Estimated by a model fitted to DFT

crystal & symmetry & case & method & result \\
\hline
SiC & P63mc & F migration by the vacancy mechanism, 4H, on C's site, paired with a vacancy of C, charge -1 & surrogate DFT-r2SCAN & migration barrier 3.78 eV \\
ZnO (zinc oxide) & P6$_3$mc, #186 & Ga diffusing interstitially, wurtzite, +1 charge state & ML-DFT-HSE06 & migration barrier 0.83 eV \\
ferroelectric orthorhombic HfO$_2$ & - & complex formed by Fe on the Hf site and a Na interstitial & ML-DFT-HSE06 & binding energy of the complex (energy released on pairing) for neutral defects 4.94 eV \\
anatase TiO$_2$ & - & complex formed by P on the Ti site and a native O interstitial & ML-DFT-HSE06 & binding energy of the complex (energy released on pairing) for P$_{\mathrm{Ti}}^{+1}$ + O$_{\mathrm{i}}^{+2}$ -> (P$_{\mathrm{Ti}}$-O$_{\mathrm{i}}$)$^{+3}$ 0.33 eV \\
β-Si3N4 & P63/m & C on N's site next to interstitial Be & surrogate DFT-HSE06 & binding energy of the complex (energy released on pairing) for neutral defects 2.4 eV \\
Ga2O3 & C2/m & C migration by the interstitial mechanism, β-phase, charge +2 & ML-predicted DFT-HSE06 & migration barrier 1.39 eV \\
MgO (magnesium oxide) & Fm-3m, #225 & As diffusing interstitially, rock-salt, +5 charge state & ML-DFT-r2SCAN & migration barrier 3.25 eV \\
2H-WS$_2$ & P6$_3$/mmc, #194 & complex formed by F on the S site and Sb on the W site & ML-DFT-HSE06 & binding energy of the complex (energy released on pairing) for neutral defects 1.69 eV \\
2H-AlN & - & complex formed by B on the Al site and a Cr interstitial & ML-DFT-HSE06 & binding energy of the complex (energy released on pairing) for B$_{\mathrm{Al}}^{0}$ + Cr$_{\mathrm{i}}^{-1}$ -> (B$_{\mathrm{Al}}$-Cr$_{\mathrm{i}}$)$^{-1}$ 1.32 eV \\
InGaAs$_2$ (indium gallium arsenide) & P-4m2, #115 & B diffusing interstitially, ordered zinc-blende, -1 charge state & ML-predicted DFT-r2SCAN & migration barrier 0.99 eV \\
zinc blende ZnSe & - & complex formed by Ga on the Zn site and Zr on the Zn site & surrogate DFT-HSE06 & binding energy of the complex (energy released on pairing) for neutral defects 0.23 eV \\
BN & P6$_3$/mmc, #194 & Ru diffusing interstitially, hexagonal, neutral & ML-estimated DFT-r2SCAN & migration barrier 0.31 eV \\